ML-r2SCAN with HSE06 band edges gives a Fe_Mg center in Mg₂Zn₃SeS₄ (I-4m2) (remark: further charges may be stable) a transition level above valence band (+1/0) of 1.13 eV. ML-DD-RSH-CAM predicts that Mg on Na's site in Na3BO3 (R-3c) (remark: further charges may be stable) has a transition level above valence band (+1/0) of 6.90 eV. ML-HSE06 predicts that a W_Zr center in sodium zirconium oxide (Fddd) (remark: further charges may be stable) has a transition level above valence band (+1/0) of 4.11 eV. ML-HSE06 predicts that a Sb_Ge center in Ge₈Se₇S (P-1) (remark: further charges may be stable) has a transition level above valence band (+1/0) of 1.22 eV. ML-HSE06 gives Ti on Al's site in ZnAl2Se4 (Fd-3m) (remark: further charges may be stable) a transition level above valence band (+1/0) of 0.90 eV. ML-HSE06 predicts that Cl on O's site in Y2(CO3)3 (I213) (remark: further charges may be stable) has a transition level above valence band (+1/0) of 4.42 eV. ML-HSE06 gives a Pm_Ge center in germanium(IV) selenide (Fdd2) (remark: further charges may be stable; 4f levels left out) a transition level above valence band (+1/0) of 0.80 eV. ML-r2SCAN with HSE06 band edges predicts that a N_O center in beryllium monoxide (P6₃mc) (remark: further charges may be stable) has a transition level above valence band (+1/0) of 1.44 eV. ML-DD-RSH-CAM predicts that O vacancy in Cu2BiScO6 (P21/c) (remark: further charges may be stable) has a transition level above valence band (+1/0) of 1.82 eV. ML-DD-RSH-CAM gives a Si_Mg center in MgAl₂HfN₄ (Pc) (remark: further charges may be stable) a transition level above valence band (+1/0) of 4.55 eV. ML-HSE06 gives a N_O center in barium chromate(VI) (I4₁/a) (remark: further charges may be stable) a transition level above valence band (+1/0) of 2.03 eV. ML-HSE06 predicts that an Al_S center in silver aluminum disulfide (I-42d) (remark: further charges may be stable) has a transition level above valence band (+1/0) of 1.78 eV. ML-r2SCAN with HSE06 band edges gives an O_F center in K₂RuF₆ (P-3m1) (remark: further charges may be stable) a transition level above valence band (+1/0) of 0.73 eV. ML-HSE06 gives a Se_Si center in kesterite Ag₂ZnSiSe₄ (remark: further charges may be stable) a transition level above valence band (+1/0) of 0.48 eV. ML-r2SCAN with HSE06 band edges predicts that an Al_Cd center in cadmium germanium nitride (I-42d) (remark: further charges may be stable) has a transition level above valence band (+1/0) of 2.01 eV. ML-r2SCAN with HSE06 band edges gives F on O's site in RbGaCr2O8 (C2/m) (remark: further charges may be stable) a transition level above valence band (+1/0) of 2.26 eV. ML-r2SCAN+rVV10 with HSE06 band edges gives a La_O center in YPO₃S (Imm2) (remark: further charges may be stable) a transition level above valence band (+1/0) of 2.79 eV. ML-HSE06 gives a Sb_Sn center in copper cadmium tin sulphide (P-1) (remark: further charges may be stable) a transition level above valence band (+1/0) of 0.67 eV. ML-r2SCAN+rVV10 with HSE06 band edges gives a V_Se center in Mg₄ZnSe₅ (Pmmm) (remark: further charges may be stable) a transition level above valence band (+1/0) of 1.70 eV. ML-HSE06 gives a P_F center in Sr₂BP₂F (Pnma) (remark: further charges may be stable) a transition level above valence band (+1/0) of 0.50 eV. ML-HSE06 gives a C_O center in Tl₆WO₁₂ (R-3) (remark: further charges may be stable) a transition level above valence band (+1/0) of 1.81 eV. ML-HSE06 predicts that interstitial O in Hg2TiO4 (Fddd) (remark: further charges may be stable) has a transition level above valence band (+1/0) of 0.76 eV. ML-HSE06 gives a N_O center in BaMo₄O₈(PO₄)₂ (I-42m) (remark: further charges may be stable) a transition level above valence band (+1/0) of 0.70 eV. ML-DD-RSH-CAM predicts that a Hᵢ center in titanium orthosilicate (F-43m) (remark: further charges may be stable) has a transition level above valence band (+1/0) of 5.62 eV.